A fitted model's guesses for known or invented materials

an ML model of a dielectric-dependent hybrid + SOC run on PbSnO3–PbZrO3 heterointerface, pseudomorphic on PbHfO3(001) (remark: this method failed a lab check) finished: hole barrier from the first layer into the second = -0.30 eV
an ML model of a dielectric-dependent hybrid + SOC run on β-Al1.25In0.25Ga0.5O3–β-Al1.5In0.25Ga0.25O3 heterointerface, pseudomorphic on β-Ga2O3(001) (remark: this method failed a lab check) finished: hole barrier from the first layer into the second = 0.08 eV
an ML model of a dielectric-dependent hybrid + SOC run on β-Al1.25In0.25Ga0.5O3–β-(AlxGa1−x)2O3 (x = 0.375) heterointerface, pseudomorphic on β-Al0.5Ga1.5O3(−201) (remark: this method failed a lab check) finished: hole barrier from the first layer into the second = 0.05 eV
an ML model of a dielectric-dependent hybrid + SOC run on β-Ga2O3/β-AlGaO3 on β-Al1.5Ga0.5O3(010) (remark: this method failed a lab check) finished: hole barrier from the first layer into the second = 0.03 eV
an ML model of a dielectric-dependent hybrid + SOC run on β-Al1.25In0.25Ga0.5O3/β-Al0.5In0.25Ga1.25O3 on β-Al0.25Ga1.75O3(001) (remark: this method failed a lab check) finished: hole barrier from the first layer into the second = -0.28 eV
an ML model of a dielectric-dependent hybrid + SOC run on BaHfxGe1−xO3 (x = 0.25)–BaxPb1−xTiO3 (x = 0.5) heterointerface, pseudomorphic on SrZr0.5Hf0.5O3(001) (remark: this method failed a lab check) finished: hole barrier from the first layer into the second = -0.65 eV
an ML model of a dielectric-dependent hybrid + SOC run on AgNbO3–PbSnxTi1−xO3 (x = 0.75) heterointerface, pseudomorphic on Sr0.5Pb0.5Sn0.75Ti0.25O3(001) (remark: this method failed a lab check) finished: hole barrier from the first layer into the second = 0.10 eV
an ML model of a dielectric-dependent hybrid + SOC run on PbTiO3/K0.5Ag0.5TaO3 on KTaO3(001) (remark: this method failed a lab check) finished: hole barrier from the first layer into the second = 0.92 eV
an ML model of a dielectric-dependent hybrid + SOC run on β-Al1.5In0.5O3/β-AlIn0.25Ga0.75O3 on β-Ga2O3(−201) (remark: this method failed a lab check) finished: hole barrier from the first layer into the second = 0.01 eV
an ML model of a dielectric-dependent hybrid + SOC run on SrHfxTi1−xO3 (x = 0.5)–CaxPb1−xZrO3 (x = 0.5) heterointerface, pseudomorphic on PrScO3(001) (remark: this method failed a lab check) finished: hole barrier from the first layer into the second = -1.22 eV
an ML model of a dielectric-dependent hybrid + SOC run on LaGa0.5Sc0.5O3/KTaO3 on KTaO3(001) (remark: this method failed a lab check) finished: hole barrier from the first layer into the second = 0.08 eV